Pb(001) on CaMoO4(112) (scheelite structure); ML-r²SCAN+rVV10 with HSE06 band edges; Schottky barrier height for electrons: 0.57 eV